# Learned estimates of DFT results for possibly hypothetical materials (not first-principles results)

ML-r2SCAN predicts that Ni in Ti at 600 K has a ΔG$_{seg}$ (bulk → GB) of -0.63 eV.

ML-r2SCAN predicts that oxygen in rhodium at 800 K has a ΔG$_{seg}$ (bulk → GB) of -1.13 eV.

ML-r2SCAN predicts that mercury in silver at 700 K has a ΔG$_{seg}$ (bulk → GB) of -0.13 eV.

ML-r2SCAN gives mercury in palladium at 600 K a ΔG$_{seg}$ (bulk → GB) of -0.23 eV.

ML-r2SCAN gives manganese in palladium at 750 K a ΔG$_{seg}$ (bulk → GB) of -0.01 eV.

ML-r2SCAN predicts that manganese in molybdenum at 700 K has a ΔG$_{seg}$ (bulk → GB) of -0.38 eV.

ML-r2SCAN gives selenium in tantalum at 550 K a ΔG$_{seg}$ (bulk → GB) of -1.69 eV.

ML-r2SCAN gives K in Ta at 750 K a ΔG$_{seg}$ (bulk → GB) of -1.73 eV.

ML-r2SCAN predicts that rhodium in copper at 650 K has a ΔG$_{seg}$ (bulk → GB) of -0.13 eV.

ML-r2SCAN gives thallium in tantalum at 600 K a ΔG$_{seg}$ (bulk → GB) of -0.53 eV.

ML-r2SCAN predicts that K in Mo at 800 K has a ΔG$_{seg}$ (bulk → GB) of -2.25 eV.

ML-r2SCAN predicts that potassium in tantalum at 650 K has a ΔG$_{seg}$ (bulk → GB) of -1.76 eV.

ML-r2SCAN gives lanthanum in nickel at 800 K a ΔG$_{seg}$ (bulk → GB) of -2.19 eV.

ML-r2SCAN predicts that B in Ru at 600 K has a ΔG$_{seg}$ (bulk → GB) of -1.66 eV.

ML-r2SCAN gives Sr in an hcp Co matrix (T = 550 K) a ΔG$_{seg}$ (bulk → GB) of -1.87 eV.

ML-r2SCAN gives Fe in Au at 600 K a ΔG$_{seg}$ (bulk → GB) of -0.10 eV.

ML-r2SCAN gives V in hcp Co at 400 K a ΔG$_{seg}$ (bulk → GB) of -0.18 eV.

ML-r2SCAN gives Ti in Rh at 800 K a ΔG$_{seg}$ (bulk → GB) of -0.15 eV.

ML-r2SCAN predicts that sodium in silver at 900 K has a ΔG$_{seg}$ (bulk → GB) of -0.23 eV.

ML-r2SCAN gives Y in Cu at 650 K a ΔG$_{seg}$ (bulk → GB) of -1.43 eV.

ML-r2SCAN predicts that nitrogen in copper at 900 K has a ΔG$_{seg}$ (bulk → GB) of -0.56 eV.

ML-r2SCAN predicts that gallium in aluminum at 750 K has a ΔG$_{seg}$ (bulk → GB) of -0.24 eV.

ML-r2SCAN gives hydrogen in copper at 800 K a ΔG$_{seg}$ (bulk → GB) of -0.20 eV.

ML-r2SCAN predicts that Sr in Mo at 600 K has a ΔG$_{seg}$ (bulk → GB) of -2.24 eV.

ML-r2SCAN gives Tc in Pt at 450 K a ΔG$_{seg}$ (bulk → GB) of 0.00 eV.

ML-r2SCAN predicts that Fe in Ag at 550 K has a ΔG$_{seg}$ (bulk → GB) of -0.10 eV.

ML-r2SCAN predicts that calcium in cobalt at 900 K has a ΔG$_{seg}$ (bulk → GB) of -1.46 eV.

ML-r2SCAN predicts that arsenic in copper at 400 K has a ΔG$_{seg}$ (bulk → GB) of -0.64 eV.

ML-r2SCAN predicts that zirconium in cobalt at 600 K has a ΔG$_{seg}$ (bulk → GB) of -0.99 eV.

ML-r2SCAN predicts that lead in ruthenium at 600 K has a ΔG$_{seg}$ (bulk → GB) of -1.01 eV.

ML-r2SCAN predicts that bismuth in palladium at 400 K has a ΔG$_{seg}$ (bulk → GB) of -0.46 eV.

ML-r2SCAN predicts that zinc in platinum at 700 K has a ΔG$_{seg}$ (bulk → GB) of 0.02 eV.